Compound; Symmetry; Case; Functional; Remark; Result
amorphous In90Ta10 oxide; -; -; ML-r2SCAN with HSE06's shift; "a learned potential made the glass; this method failed a lab check"; predicted optical gap E_opt from Tauc extrapolation 2.5 eV
Zr6InGe2Te3; Immm; neutral In vacancy, In-rich; ML-r²SCAN; -; ΔEf 1.8 eV
Mg2Co3Si(10-11) surface; P6_3/mmc; -; ML-r²SCAN; -; work function 3.6 eV
CuSbF5; C2/m; -; ML-r2SCAN+rVV10; without LO-TO splitting; top zone-centre optical mode 583 1/cm
LiBe2BO4; I-42m; neutral O vacancy, O-rich; ML-r²SCAN; -; ΔEf 7.5 eV
Lu2ScGa3O9; P63cm; -; ML-r²SCAN; -; electronic contribution to the dielectric constant 3.9
Rb6Sc2Bi4Se6S7; Cm; -; ML-HSE06; -; predicted bandgap 1.8 eV
RbHg2AlTe4; P3121; (10-11) surface, from the bulk band edges; ML-HSE06; -; ionization energy 5.4 eV
Hf2Pt2C; P-3m1; -; ML-r²SCAN; -; predicted bandgap 0.0 eV
Co4ZnGa5; P4/mmm; -; ML-r²SCAN; -; predicted bandgap 0.0 eV
amorphous Ca36La28Ta20Al16 oxynitride with 6% N; -; -; ML-r2SCAN+rVV10; a learned potential made the glass; Young's modulus 84 GPa
interface between a-Ca0.6Ge0.4O1.4 and 1L-MoS2; -; -; ML-r2SCAN with hybrid band edges; "a learned potential made the glass; this method failed a lab check"; band offset CBM(Ca0.6Ge0.4O1.4) − CBM(MoS2) 2.6 eV
La3BeAuS7; P63; -; ML-r²SCAN; -; effective mass of a hole (m*h) 1.6 m0
Mn4Sn7PbO24; P1; Sn vacancy defect; ML-r2SCAN with HSE06 band edges; further charges may be stable; E(0/+) - E_VBM 1.1 eV
Mg2Si3O8; C2/m; Li dopant on a Mg site; ML-DD-RSH-CAM; further charges may be stable; acceptor ionization energy (-/0) 2.5 eV
Li2YSbSe4; P-1; -; ML-r²SCAN; -; effective mass of electrons 0.4 m0
SnH4(101) surface; I4_1/amd; from the bulk band edges; ML-r²SCAN; -; ionization energy 7.5 eV
Cs2RbBi2Ta3O12; C2/m; -; ML-r2SCAN+rVV10 and HSE06; -; electronic contribution to the dielectric constant 3.7
TiNb3Ir4; P4/mmm; -; ML-r²SCAN; -; ωp 6.4 eV
interface between a-Ta0.7La0.3O1.6N0.4 and 1L-MoS2; -; -; ML-r2SCAN with hybrid band edges; "a learned potential made the glass; this method failed a lab check"; band offset CBM(Ta0.7La0.3O1.6N0.4) − CBM(MoS2) 1.7 eV
crystalline Mo3WC4/a-HfO2 gate stack, with 7 interfacial O atoms per nm²; -; -; ML-r²SCAN; a learned potential made the glass; unrelaxed interfacial separation energy per unit area 2.7 J/m2
LiMgTiVN4; I-4; -; ML-r²SCAN; -; shear elastic modulus 59 GPa
EuZr4AsC8; P3m1; -; ML-r²SCAN; -; predicted bandgap 0.0 eV
ScTi5P6; C2/m; -; ML-r²SCAN; -; predicted bandgap 0.0 eV
cubic LuRh2(111)/hexagonal InN(10-10); -; -; ML-r2SCAN+rVV10 with HSE06 band edges; this method failed a lab check; n-type SBH -0.7 eV
Li6Bi4Te5Se4; Fmmm; neutral Te vacancy, Te-rich; ML-r²SCAN; -; ΔEf 1.5 eV
BeZnSe2; P-4m2; -; ML-r2SCAN and r2SCAN+rVV10; -; electronic contribution to the dielectric constant 6.0
amorphous Al0.5La0.5O1.29N0.14 on 4H-SiC; -; -; ML-r2SCAN with hybrid band edges; "a learned potential made the glass; this method failed a lab check"; band offset CBM(Al0.5La0.5O1.29N0.14) − CBM(4H-SiC) 0.7 eV
NiPtGeO6(10-12) surface; P-31c; -; ML-r²SCAN; -; r²SCAN ΔE_ads(S) -0.3 eV
CaCu7O8(10-1) surface; P2_1/c; from the bulk band edges; ML-HSE06; -; ionization energy 5.7 eV
amorphous P83W11Hf6 oxynitride with 7% N; -; -; ML-r2SCAN+rVV10; a learned potential made the glass; density (d) 3.4 g cm⁻³
a-Ge32Se28S40 (at.%); -; -; ML-r²SCAN; a learned potential made the glass; static dielectric constant 6.7